{"compound": "CaYAgS3", "space_group": "C2/m", "method": "ML-r2SCAN+rVV10", "Young's modulus [GPa]": 87}
{"compound": "Ir3Mn", "space_group": "Pm-3m", "method": "ML-r2SCAN meta-GGA", "Young's modulus [GPa]": 430}
{"compound": "Rb3VSi2Mo11N18", "space_group": "Pnma", "method": "ML-r2SCAN meta-GGA", "Young's modulus [GPa]": 207}
{"compound": "Ce2CaN3", "space_group": "C2/m", "method": "ML-r2SCAN meta-GGA", "Young's modulus [GPa]": 187}
{"compound": "Sr2TaN3", "space_group": "C2/c", "method": "ML-r2SCAN meta-GGA", "Young's modulus [GPa]": 103}
{"compound": "IrOsTa", "space_group": "I4/mmm", "method": "ML-GGA-PBEsol", "Young's modulus [GPa]": 383}
{"compound": "GaNdSe2", "space_group": "Pmc21", "method": "ML-r2SCAN+rVV10", "Young's modulus [GPa]": 105}
{"compound": "Os2NaK3O9", "space_group": "P63/mmc", "method": "ML-r2SCAN meta-GGA", "Young's modulus [GPa]": 59}
{"compound": "TiAl16Zn5Ge5Mo", "space_group": "P31m", "method": "ML-r2SCAN meta-GGA", "Young's modulus [GPa]": 115}
{"compound": "ScGaGe2", "space_group": "Cmcm", "method": "ML-r2SCAN meta-GGA", "Young's modulus [GPa]": 100}
{"compound": "americium antimonide (AmSb)", "space_group": "Fm-3m", "method": "ML-r2SCAN+rVV10", "Young's modulus [GPa]": 67}
{"compound": "Ga8Cr3As10", "space_group": "P3m1", "method": "ML-r2SCAN meta-GGA", "Young's modulus [GPa]": 99}